Values estimated by a neural network

compound & symmetry & case & functional & lattice thermal conductivity κL for 100 nm grains [W/m·K] \\
\hline
CaTi2O5 & P-1 & at 300 K & ML-r²SCAN & 2.91 \\
YVO4 & Cmcm & at 300 K & ML-r²SCAN & 4.9 \\
Ba2HoTaO6 & I4/m & at 300 K & ML-r²SCAN & 2.08 \\
Rb3ZrAuBr6O20 & Cm & at 300 K & ML-r²SCAN & 0.64 \\
GdYV2O8 & I-4m2 & temperature: 300 K & ML-r²SCAN & 4.4 \\
ordered Ba0.75Sr0.25S & Cmmm & temperature: 300 K & ML-r2SCAN+rVV10 & 2.73 \\
ScAl3InFeC6O18 & P-1 & temperature: 300 K & ML-r2SCAN+U & 4.31 \\
Rb4ReTcH18 & Pm & temperature: 300 K & ML-r²SCAN & 0.69 \\
CaMgMn6Cr16O32 & C2/c & at 300 K & ML-r2SCAN+U & 6.0 \\
Sc3BiO7 & Cmcm & temperature: 300 K & ML-r²SCAN & 2.22 \\
Mg2CdZn2S5 & I-4m2 & temperature: 300 K & ML-r2SCAN+rVV10 & 5.0 \\
LaAsO4 (lanthanum arsenate) & I41/amd & temperature: 300 K & ML-r²SCAN & 5.8 \\